crystal, theory, remark, work of separation [J/m²]
"InP (110) [F-43m] on an Y4C5 (010) [Pbam] substrate, lattice match 2", ML-r2SCAN+rVV10, this method failed a lab check, 1.89
Rb2PtS2 (011) [Immm] on an InSe (0001) [R3m] substrate, ML-r2SCAN+rVV10, this method failed a lab check, 0.30
FeNi3 (111) [Pm-3m] on a LiGa (111) [Fd-3m] substrate, ML-r2SCAN+rVV10, this method failed a lab check, 2.21
NiSi (001) [Pnma] on a RbF (100) [Fm-3m] substrate, ML-r2SCAN+rVV10, this method failed a lab check, 0.64
"PrHg (110) [Pm-3m] on a CaS (100) [Fm-3m] substrate, lattice match 2", ML-r2SCAN+rVV10, this method failed a lab check, 0.73
P4/nmm LaOBr(001) on P63/mmc Cr2AlC(0001), ML-r2SCAN+rVV10, this method failed a lab check, 1.10
ScAl3 (100) [Pm-3m] on a Nb3B2 (100) [P4/mbm] substrate, ML-r2SCAN+rVV10, this method failed a lab check, 3.79
BaO2 (001) [I4/mmm] on a MgSb2O6 (100) [P42/mnm] substrate, ML-r2SCAN+rVV10, this method failed a lab check, 0.44
"MgTa2O6 (100) [P42/mnm] on a Si (100) [Fd-3m] substrate, lattice match 3", ML-r2SCAN+rVV10, this method failed a lab check, 1.32
P-4m2 HgCdTe2(112) [zincblende (110)] on C2/c Bi2Se3O10(100), ML-r2SCAN+rVV10, this method failed a lab check, 0.30
"LiF (100) [Fm-3m] on a PtP2 (110) [Pa-3] substrate, lattice match 2", ML-r2SCAN+rVV10, this method failed a lab check, 0.27
Ir (110) [Fm-3m] on a SrS2 (001) [I4/mcm] substrate, ML-r2SCAN+rVV10, this method failed a lab check, 3.05